# Predictions of a model fitted to DFT (not first-principles results)

MgBe4Zn2CdSe8 (#4); ML-r2SCAN and HSE06; electronic permittivity: 5.5
HfNi/a-HfO2 interface, with 2 O/nm² at the interface; ML-r2SCAN (remark: a learned potential made the glass); unrelaxed work of separation: 3.9 J/m²
β-Al0.75In0.5Ga0.75O3/β-AlGaO3 on β-Al0.75Ga1.25O3(010); an ML model of a dielectric-dependent hybrid + SOC (remark: this method failed a lab check); electron barrier from the first layer into the second: 1.3 eV
Cu2Au3 (#12); ML-r2SCAN; plasma frequency: 7.8 eV
K2AgTaS4 (#70); ML-r2SCAN+rVV10; hole mass: 1.7 m_e
K2CS3 (C2/c), (11-1) surface, from the bulk band edges; ML-r2SCAN+rVV10; ionization potential: 4.6 eV
Ba0.5Sr0.5HfO3/PbHfO3 heterojunction (substrate: Sr0.5Ca0.5Zr0.75Ti0.25O3(001)); an ML model of a dielectric-dependent hybrid + SOC (remark: this method failed a lab check); hole barrier from the first layer into the second: -1.2 eV
c-BN(001)–RhGe interface; ML-r2SCAN with HSE06 band edges (remark: this method failed a lab check); electron barrier: 3.5 eV
hexagonal CdS(11-20) on a hexagonal MoS2(0001) substrate; ML-r2SCAN+rVV10 with HSE06 band edges; valence offset (film less substrate): -0.8 eV
SrTi2O5 (#63); ML-r2SCAN; electronic permittivity: 4.9
IrPtBi6(11-1) slab (#12); ML-r2SCAN+rVV10; work function: 4.2 eV
MgSn2(001) slab (#62); ML-r2SCAN; adsorption energy of CO by r2SCAN: -0.4 eV
Ti2Be7SeO14(10-10) slab (#189); ML-r2SCAN; ionization potential: 7.3 eV
Be2(GaO3)(OH)·H2O (#1); ML-HSE06 with spin-orbit coupling; estimated band gap: 6.3 eV
1L phosphorene/Al(111) interface; ML-r2SCAN+rVV10 with HSE06 band edges (remark: this method failed a lab check); electron barrier: 0.4 eV
Cr3CdHg2Au3Se9 (#63); ML-r2SCAN (remark: without LO-TO splitting); highest zone-center phonon: 274 cm-1